formula	space group	method	predicted E_gap [eV]
K2Mo(O2)4	Cc	ML-HSE06	3.92